Estimates, from a fitted model

# ML-estimated energy of formation [eV/atom]; ML-estimated volume per atom [Å³]
GdIO (P4/nmm) | -2.95 25
K2 Sb3 | -0.39 38
Ga2 Mn3 O12 Si3 | -2.65 10.2
F7 Fe1 Ge1 | -2.59 12.7
Nb41 Pd8 | -0.11 17.3
BiSeCl | -0.67 27
Pt2Pb3O8 | -0.91 13.8
H1 S1 Y1 | -1.73 15.5
Ge1 O4 Se1 | -1.37 13.6
Nd0.6Gd0.4CoO2.985 | -2.59 10.9
Ce1 N6 Zn2 | -0.27 13.3
Tm2W2O7 (Fd-3m) | -2.92 12.1
Ir1 Se1 (#221) | -0.08 16.6
Al0.9In0.1N | -1.47 10.9
Ta1 Zr2 | -0.06 21
Au0.8Nb0.2 | -0.06 16.8
Cl11 H6 K3 Mn1 | -1.35 22
Mg7Ca6H26 | -0.42 11.1
Mn1 Zn2 | -0.09 14.5
Sc4N2S3 | -2.16 17.3
DyN5Si3 | -1.46 11.4
Sn3 Te4 | -0.25 32
Cu3Si | -0.09 11.9
Ca1 K1 N1 | -0.49 21
Al2 H2 O6 Re1 Si1 | -2.40 12.1
Ba4 V1 | 0.12 50
I8 Pd1 Zn3 | -0.59 37
Nb0.3Zr0.7 | -0.05 22
caesium tantalate (CsTaO3) | -2.87 17.4
Co2 Ge1 Re1 | -0.14 12.3
Cd1 Ni2 Ti1 (#225) | -0.22 13.9
Na3AgPd2Cl8 | -1.23 24